Q: What does ML-DFT-HSE06 give for antisite As on the Al sublattice (As$_\text{Al}$) in Al$_{2}$InAs$_{3}$ (Cc, monoclinic) (remark: further charges may be stable)?
A: The transition level ε(+1/0) measured from the VBM is 1.0 eV.

Task: estimate the ML-DD-RSH-CAM result for interstitial H (H$_\text{i}$) in WLa$_{2}$O$_{6}$ (Pmn2$_{1}$, orthorhombic) (remark: further charges may be stable).
Answer: transition level ε(+1/0) measured from the VBM 4.3 eV

Task: estimate the ML-DFT-HSE06 result for a vacancy on the Cl sublattice (V$_\text{Cl}$) in antarcticite (CaCl$_{2}$·6H$_{2}$O) (remark: further charges may be stable).
Answer: transition level ε(+1/0) measured from the VBM 5.1 eV

Task: estimate the ML-DFT-HSE06 result for a Cl-for-O substitution (Cl$_\text{O}$) in C$_{6}$H$_{12}$O$_{2}$ (P$\bar{1}$, triclinic) (remark: further charges may be stable).
Answer: transition level ε(+1/0) measured from the VBM 2.7 eV

Task: estimate the ML-DFT-HSE06 result for a P-for-C substitution (P$_\text{C}$) in SiC (P6cc, hexagonal) (remark: further charges may be stable).
Answer: transition level ε(+1/0) measured from the VBM 2.9 eV

Q: What does ML-DFT-HSE06 give for a Cl-for-S substitution (Cl$_\text{S}$) in SrS (Fm$\bar{3}$m, cubic) (remark: further charges may be stable)?
A: The transition level ε(+1/0) measured from the VBM is 3.5 eV.

Q: What does ML-DFT-HSE06 give for a F-for-S substitution (F$_\text{S}$) in CrAl$_{2}$S$_{4}$ (P$\bar{1}$, triclinic) (remark: further charges may be stable)?
A: The transition level ε(+1/0) measured from the VBM is 1.3 eV.

Q: What does ML-r2SCAN+rVV10 with HSE06 band edges give for a Tb-for-Sr substitution (Tb$_\text{Sr}$) in Hg$_{3}$BeSr$_{8}$Sb$_{8}$ (P$\bar{1}$, triclinic) (remark: further charges may be stable; 4f levels left out)?
A: The transition level ε(+1/0) measured from the VBM is 0.8 eV.

Task: estimate the ML-r2SCAN with HSE06 band edges result for a Ti-for-Zr substitution (Ti$_\text{Zr}$) in ZrMg$_{4}$N$_{4}$ (P$\bar{1}$, triclinic) (remark: further charges may be stable).
Answer: transition level ε(+1/0) measured from the VBM 0.3 eV

Q: What does ML-r2SCAN with HSE06 band edges give for Si on Ga's site in InGaP2 (R3m) (remark: further charges may be stable)?
A: The transition level ε(+1/0) measured from the VBM is 1.5 eV.

Q: What does ML-r2SCAN with HSE06 band edges give for Mg on Cu's site in Cu3VSe4 (P-43m) (remark: further charges may be stable)?
A: The transition level ε(+1/0) measured from the VBM is 0.7 eV.